crystal	symmetry	case	theory	ionization potential [eV]
norsethite BaMg(CO3)2	R-3m	(01-12) surface plane, from the bulk band edges	ML-r2SCAN	6.37
LiBi3S5	C2/m	(001) surface, from the bulk band edges	ML-HSE06	5.46
AcPu3Zr3Tl2O18	Cc	(101) surface plane, from the bulk band edges	ML-r2SCAN	6.04
FeNbF6	P-1	(010) surface plane, from the bulk band edges	ML-r²SCAN+U	5.19
Li2CrS2(PS4)	C2/m	(201) surface plane, from the bulk band edges	ML-r2SCAN	5.81
SrRuO3	P2_1/m	(010) surface plane, from the bulk band edges	ML-r2SCAN	4.38
BaSrTe2	R-3m	(10-14) surface, from the bulk band edges	ML-HSE06	4.82
Cd2Si3Se7S	P2_1	(001) surface plane, from the bulk band edges	ML-r²SCAN+rVV10	6.40
Ca2NiCrO6	P2_1/c	(10-1) surface plane, from the bulk band edges	ML-HSE06	6.96
InSnSe3	P-31m	(11-21) surface, from the bulk band edges	ML-r²SCAN+rVV10	5.79
CsIO4	Pnma	(001) surface, from the bulk band edges	ML-r2SCAN	7.80
Ca3B12O13	C2/c	(100) surface plane, from the bulk band edges	ML-HSE06	5.40